La4BiN3 (Pmmm) | ML-r²SCAN+rVV10 | CIE 1976 lightness: 63
C13H16S5 (P21), at 300 K | ML-r²SCAN+rVV10 | lattice thermal diffusivity: 0.6 mm²/s
Pbam Pb3O4(100) on I-42d AgInS2(101) | ML-r²SCAN+rVV10 | dipole-induced potential shift at the interface: -0.7 eV
MnRh3Co4 (Im-3m) | ML-r²SCAN | solar absorptivity of the opaque material: 33 %
Sc4PdAgZn2 (R-3m) | ML-r²SCAN | average volume per atom: 19 Å3/atom
Mg6MoP3Ir10 (P3m1) | ML-r²SCAN | net spin moment: 0.00 μB/atom
LiNi(CO3)2 (P-1) | ML-r²SCAN | predicted minimum direct energy gap: 0.5 eV
SbAsSe3 (P2_1/m) | ML-r²SCAN+SOC | energy separation of the spin-split conduction bands: 0 meV